Surrogate-model predictions

Task: estimate the ML-hybrid DFT (HSE06) result for O_{N}–K_{i} in wurtzite gallium(III) nitride.
Answer: pair binding energy (Fermi level in the middle of the gap, > 0 is attractive) -0.48 eV

Q: What does ML-estimated hybrid DFT (HSE06) give for Li_{Si}–Mg_{Si} in alpha-quartz silicon dioxide in P3_221, trigonal?
A: The pair binding energy (Fermi level at the conduction band minimum, > 0 is attractive) is -3.21 eV.

Task: estimate the ML-hybrid DFT (HSE06) result for F_{O}–Co_{i} in bixbyite indium sesquioxide in Ia-3, cubic.
Answer: pair binding energy ((F_{O}-Co_{i})^2+ formed from F_{O}^1+ + Co_{i}^1+, > 0 is attractive) -0.33 eV

Q: What does ML-predicted hybrid DFT (HSE06) give for S_{O}–Ni_{i} in o-hafnium dioxide in Pca2_1, orthorhombic?
A: The pair binding energy ((S_{O}-Ni_{i})^0 formed from S_{O}^0 + Ni_{i}^0, > 0 is attractive) is 0.62 eV.

Task: estimate the ML-hybrid DFT (HSE06) result for La on C's site next to S on C's site in 3C-SiC in F-43m.
Answer: pair binding energy ((La_{C}-S_{C})^2+ formed from La_{C}^0 + S_{C}^2+, > 0 is attractive) 0.3 eV

Task: estimate the ML-hybrid DFT (HSE06) result for Zn_{Al}–Ni_{i} in sapphire (aluminium oxide).
Answer: pair binding energy (Fermi level at the conduction band minimum, > 0 is attractive) 0.14 eV

Q: What does ML-estimated hybrid DFT (HSE06) give for Ge_{Zr}–N_{i} in m-zirconium oxide?
A: The pair binding energy (neutral pair from neutral constituents, > 0 is attractive) is 0.77 eV.